Rough figures, taken from calculations and perturbed at random.

The approximate PBE0 data give the trap level E_t − E_v (0/-) for the Hf-Hf pair (Hf(Al)–Hf(Al)) in rhombohedral AlLaO3 (R-3c) (remark: the host may rearrange around Hf_Al–Hf_Al(0); the host may rearrange around Hf_Al–Hf_Al(-1); at or just beyond a band edge in HSE06) as 5.61 eV.
Property: trap level E_t − E_v (-/2-); system: Si on Hf's site in HfO2 (Pca21); approximate PBE0 value: 5.5 eV.
The approximate PBE0 number for the trap level E_t − E_v (5+/3+) of the N-Mg pair (N(O)–Mg(Hf)) in o-HfO2 (Pca2_1) (remark: the host may rearrange around Mg_Hf–N_O(+5); Mg_Hf–N_O(+5) may not be converged) is about 1.2 eV.
If approximate DFT-HSE06 is used for the vacancy-S pair (v(N)–S(N)) in BN (F-43m) (remark: S_N–v_N(0) can rearrange into a lower defect; S_N–v_N(-2) can rearrange into a lower defect; S_N–v_N(-2) has rearranged away from the named sites; S_N–v_N can rearrange into a lower defect), the resulting trap level E_t − E_v (0/2-) is about 5.11 eV.
For the trap level E_t − E_v (+/3-) for the vacancy-N pair (v(Al)–N(O)) in rhombohedral perovskite AlLaO3, the approximate DFT-HSE06 value is 2.48 eV.
Within the approximate DFT-HSE06 approximation, the trap level E_t − E_v (0/-) for the Na-B pair (Na(Mg)–B(Mg)) in MgO takes the value about 6.16 eV.
The approximate DFT-HSE06 value of the trap level E_t − E_v (-/3-) for F on O's site next to a vacancy of Ge in α-quartz GeO2 (P3121) (remark: F_O–v_Ge(-3) may not be converged; F_O–v_Ge can rearrange into a lower defect) is 3.74 eV.
Note on a La dopant on a Hf site (La(Hf)) in ferroelectric orthorhombic HfO2 (remark: the host may rearrange around La_Hf(+1); the host may rearrange around La_Hf(+2)): trap level E_t − E_v (2+/+) with approximate PBE0 is 0.8 eV.
With approximate PBE0, the trap level E_t − E_v (0/2-) for the H-H pair (H(i)–H(i)) in β-N4Si3 (P6_3/m) is about 5.31 eV.
